Estimates for ideal, clean interfaces

[ML-r2SCAN+rVV10] V3Ge(100) (Pm-3n) grown on LaSn3(100) (Pm-3m): work of separation = 3.1 J/m²
[ML-r2SCAN+rVV10] ZrMo2(111) (Fd-3m) grown on DyH2(111) (Fm-3m): work of separation = 2.7 J/m²
[ML-r2SCAN+rVV10] I4/mcm W5Si3(100) on P2/c MgWO4(010) (remark: this method failed a lab check: work of separation): work of separation = 1.4 J/m²
[ML-r2SCAN+rVV10] Hf(0001)/Bi2O3(−101) (remark: this method failed a lab check: a work of adhesion's change between two substrates): work of separation = 3 J/m²
[ML-r2SCAN+rVV10] Fe(111) (Im-3m) grown on Y3GaO6(110) (Cmc21) (remark: this method failed a lab check: work of separation): work of separation = 1.4 J/m²
[ML-r2SCAN+rVV10] Cd(0001) on LaPO4(001) (monazite structure) (remark: this method failed a lab check: a work of adhesion's change between two substrates): work of separation = 0.4 J/m²
[ML-r2SCAN+rVV10] BaZnO2(01-12) (P3121) grown on CdS(100) (F-43m): work of separation = 1.1 J/m²
[ML-r2SCAN+rVV10] Pd4S(001) (P-421c) grown on ZrC(100) (Fm-3m): work of separation = 3.1 J/m²
[ML-r2SCAN+rVV10] Co2Si(101) (Pnma) grown on Mo2C(010) (Pbcn): work of separation = 5 J/m²
[ML-r2SCAN+rVV10] CoSi(111) (P213) grown on Ti2O(0001) (P-3m1): work of separation = 5.5 J/m²
[ML-r2SCAN+rVV10] NiGe(101) (Pnma) grown on Ag(111) (Fm-3m): work of separation = 2.1 J/m²
[ML-r2SCAN+rVV10] KYS2(10-14) (R-3m) grown on SnTe(110) (Fm-3m): work of separation = 0.5 J/m²
[ML-r2SCAN+rVV10] Ni(111) (Fm-3m) grown on CrBr3(0001) (R-3) (remark: this method failed a lab check: work of separation): work of separation = 0.4 J/m²
[ML-r2SCAN+rVV10] Pnma YScO3(100) on P31c Si3N4(10-10): work of separation = 3.1 J/m²
[ML-r2SCAN+rVV10] AuBr(001) (P42/ncm) grown on Sr3BiN(110) (Pm-3m): work of separation = 0.9 J/m²
[ML-r2SCAN+rVV10] Fm-3m ZrC(100) on Pa-3 MgTe2(100) (remark: this method failed a lab check: work of separation): work of separation = 0.7 J/m²
[ML-r2SCAN+rVV10] Co2FeSi(111) (Fm-3m) grown on YSi2(10-10) (P6/mmm): work of separation = 4.2 J/m²
[ML-r2SCAN+rVV10] Ca(111)/α-cristobalite-type SiO2(111) (remark: this method failed a lab check: a work of adhesion's change between two substrates): work of separation = 1.8 J/m²
[ML-r2SCAN+rVV10] ZrSi2(010) (Cmcm) grown on Sr3V2O8(01-12) (R-3m) (remark: this method failed a lab check: work of separation): work of separation = 1.3 J/m²
[ML-r2SCAN+rVV10] Fm-3m Cu(111) on Pm-3n Cr3Si(110): work of separation = 3.9 J/m²
[ML-r2SCAN+rVV10] La(111) on Zr-ended Zr2SnC(0001) (211 MAX structure) (remark: this method has passed no lab check, and failed one on pairs that react): work of separation = 2.5 J/m²
[ML-r2SCAN+rVV10] P-6m2 MoP(0001) on I4/mmm OsAl2(001) (remark: this method failed a lab check: work of separation): work of separation = 4.3 J/m²
[ML-r2SCAN+rVV10] Im-3m Nb(111) on P63/mmc Zr3Al3C5(0001): work of separation = 3 J/m²
[ML-r2SCAN+rVV10] C(111) (Fd-3m) grown on LaBr3(10-10) (P63/m): work of separation = 0.4 J/m²
[ML-r2SCAN+rVV10] P-3m1 SiTe2(0001) on P-3m1 CaMg2As2(0001) (remark: this method failed a lab check: work of separation): work of separation = 0.5 J/m²
[ML-r2SCAN+rVV10] I-4 Ni3P(100) on P42/nmc HgI2(001) (remark: this method failed a lab check: work of separation): work of separation = 1.1 J/m²
[ML-r2SCAN+rVV10] YPd3(111) (Pm-3m) grown on TeO3(0001) (R-3c) (remark: this method failed a lab check: work of separation): work of separation = 3.8 J/m²
[ML-r2SCAN+rVV10] HfTe2(0001) (P-3m1) grown on SrMoO4(101) (I41/a) (remark: this method failed a lab check: work of separation): work of separation = 0.3 J/m²
[ML-r2SCAN+rVV10] C2/c GdNbO4(010) on I4/mmm Ba2ZnN2(101): work of separation = 0.5 J/m²
[ML-r2SCAN+rVV10] Ibam SiSe2(010) on Pnma LaYO3(001): work of separation = 0.4 J/m²
[ML-r2SCAN+rVV10] I4/mmm WSi2(110) on Fm-3m Rh(111): work of separation = 5.4 J/m²
[ML-r2SCAN+rVV10] P4/mmm TiAlN2(001) [rock salt (100)] on Cmcm ZrSi2(001): work of separation = 2.3 J/m²